ML estimates for known or invented materials

ML-r2SCAN with HSE06 band edges gives Pt replacing Al (Pt_Al) in tetragonal Al₂Te₃ (aluminum telluride) (space group I4₁/amd) (remark: further charges may be stable) a transition level ε(-/0) measured from the VBM of 0.4 eV.

ML-HSE06 gives C replacing O (C_O) in orthorhombic O₃SrZn₂ (space group Immm) (remark: further charges may be stable) a transition level ε(-/0) measured from the VBM of 1.9 eV.

ML-HSE06 gives a Ca-site vacancy (V_Ca) in rhombohedral Ca₄Cu₂La₃O₁₆ (space group R3) (remark: further charges may be stable) a transition level ε(-/0) measured from the VBM of 0.8 eV.

ML-DD-RSH-CAM predicts that a Sn-site vacancy (V_Sn) in rhombohedral O₁₄Sc₄SnTi₃ (space group R3̄m) (remark: further charges may be stable) has a transition level ε(-/0) measured from the VBM of 2.1 eV.